Within ML-r2SCAN, Mg2K4Cs2O5 in C2/m, No. 12 is found to have a conduction-band effective mass of 0.42 m₀.

Within ML-r2SCAN+rVV10, AlYSe3 in Ama2, No. 40 is found to have a conduction-band effective mass of 0.65 m₀.

Within ML-r2SCAN+rVV10, amorphous Si73Hf27 oxide (remark: a learned potential made the glass) is found to have a tensile modulus of 72 GPa.

C5H6ClN3O3 in I-4, No. 82 was studied in ML-r2SCAN+rVV10, where its conduction-band effective mass equals 7.0 m₀.

Within ML-r2SCAN, TiCu4 in I4/m is found to have a bulk modulus B0 of 158 GPa.

Within ML-HSE06, thallium gallium selenide in C2/c, No. 15 is found to have an estimated Eg of 1.81 eV.

Within ML-r2SCAN, amorphous Si66Sr30Ti4 oxide (remark: a learned potential made the glass) is found to have an estimated gap with tail states of 3.57 eV.

A neutral vacant Cr site in Cr12VSr3N4 in Pm, No. 6 (Cr-rich) was studied in ML-r2SCAN, where its formation enthalpy equals 0.99 eV.

Ga2InCa5 in I4/mcm, No. 140 was studied in ML-PBEsol, where its resistivity ρ at 300 K equals 78 uOhm cm.

Within ML-r2SCAN, a neutral vacant O site in V2GeO5 in P31c, No. 159 (O-rich) is found to have a formation enthalpy of 4.21 eV.

Mg in Al at 900 K was studied in ML-r2SCAN, where its GB segregation free energy equals -0.31 eV.

Ca(111) on top of Si-terminated W5Si3(110) was studied in ML-r2SCAN+rVV10 (remark: this method failed a lab check), where its work of separation W_sep equals 2.26 J/m^2.